{"formula": "La3Y2Si5", "sg": "Pnma", "xc": "ML-r²SCAN", "G [GPa]": 49}
{"formula": "Na4Sc2Bi2Sn", "sg": "I4/mmm", "xc": "ML-r²SCAN+rVV10", "G [GPa]": 18.9}
{"formula": "Ca3ZrTiS7", "sg": "P-1", "xc": "ML-r²SCAN+rVV10", "G [GPa]": 34.2}
{"formula": "Ca4AuSn3", "sg": "Pmmm", "xc": "ML-r²SCAN", "G [GPa]": 24.1}
{"formula": "Ba8SrIn4N", "sg": "I4/m", "xc": "ML-PBEsol", "G [GPa]": 9.7}
{"formula": "LaAlSiO", "sg": "P-1", "xc": "ML-r²SCAN", "G [GPa]": 42.6}
{"formula": "Ca3InS2", "sg": "C2/m", "xc": "ML-r²SCAN+rVV10", "G [GPa]": 25.4}
{"formula": "SrCu3Ag2", "sg": "P6/mmm", "xc": "ML-r²SCAN", "G [GPa]": 31.0}
{"formula": "CsIn2AgPt3Se9", "sg": "P-1", "xc": "ML-r²SCAN+rVV10", "G [GPa]": 15.5}
{"formula": "Na7Ag(CdO4)4·4H2O", "sg": "P1", "xc": "ML-r²SCAN", "G [GPa]": 16.0}
{"formula": "Ni2CuZn2Mg", "sg": "P4/mmm", "xc": "ML-r²SCAN", "G [GPa]": 50}
{"formula": "Cs2AlHF4", "sg": "Cmc21", "xc": "ML-r²SCAN", "G [GPa]": 10.5}